Estimated by a model fitted to DFT

ML-estimated r2SCAN+rVV10 run on rhombohedral double perovskite Ba2BiSbO6 (01-12)/hexagonal LaSeF (10-10) stack finished: ideal work of separation = 0.8 J m⁻²
ML-estimated r2SCAN+rVV10 run on hexagonal MoC (10-10)/orthorhombic YSi (111) stack finished: ideal work of separation = 3.27 J m⁻²
ML-estimated r2SCAN+rVV10 run on palmierite-type Ba3V2O8 (01-12)/cubic CdTe (110) stack finished: ideal work of separation = 0.38 J m⁻²
ML-estimated r2SCAN+rVV10 run on Pnma SrRuO3(010) on P4/nmm LaSF(001) (remark: this method failed a lab check: work of separation) finished: ideal work of separation = 2.12 J m⁻²
ML-estimated r2SCAN+rVV10 run on cubic TmAu (100)/hexagonal La (0001) stack finished: ideal work of separation = 2.63 J m⁻²
ML-estimated r2SCAN+rVV10 run on tetragonal TaAs (101)/emplectite BiCuS2 (001) stack (remark: this method failed a lab check: work of separation) finished: ideal work of separation = 1.41 J m⁻²
ML-estimated r2SCAN+rVV10 run on hexagonal Ti2InN (10-10)/CsCl-type HoRh (100) stack finished: ideal work of separation = 2.86 J m⁻²
ML-estimated r2SCAN+rVV10 run on Fm-3m La(111) on P41212 Ti5Si4(100) finished: ideal work of separation = 2.86 J m⁻²
ML-estimated r2SCAN+rVV10 run on Ni(001) on Si2N2O(110) (sinoite structure) (remark: this method failed its lab check) finished: ideal work of separation = 2.32 J m⁻²
ML-estimated r2SCAN+rVV10 run on fcc Cu (111)/orthorhombic Ag3Sn (100) stack finished: ideal work of separation = 2.35 J m⁻²
ML-estimated r2SCAN+rVV10 run on cubic RhSi (100)/tetragonal TaRu (110) stack finished: ideal work of separation = 4.17 J m⁻²
ML-estimated r2SCAN+rVV10 run on ReO3-type ScF3 (110)/cubic BaSnO3 (110) stack finished: ideal work of separation = 2.27 J m⁻²
ML-estimated r2SCAN+rVV10 run on Ir(001) on AlN(10−10) (wurtzite structure) (remark: this method failed its lab check) finished: ideal work of separation = 3.36 J m⁻²
ML-estimated r2SCAN+rVV10 run on La (001) in contact with Mo-terminated CuAl2-structured Mo2B (001) (remark: this method has passed no lab check, and failed one on pairs that react) finished: ideal work of separation = 2.9 J m⁻²
ML-estimated r2SCAN+rVV10 run on cubic ZnS (110)/orthorhombic SrH2 (100) stack finished: ideal work of separation = 1.08 J m⁻²
ML-estimated r2SCAN+rVV10 run on orthorhombic CaNb2O4 (100)/defect chalcopyrite ZnIn2Se4 (100) stack finished: ideal work of separation = 1.28 J m⁻²